Properties predicted by machine learning for real and hypothetical materials (not simulated directly).

We ran ML-r²SCAN on the (101) surface of Y3ZnN (space group Pnma) and found that its specific surface energy is 1.31 J m⁻².

When a tetragonal Pd-Pt compound Pd5Pt3(100) slab (space group I-4m2, #119) is calculated with ML-r²SCAN, the specific surface energy is 1.86 J m⁻².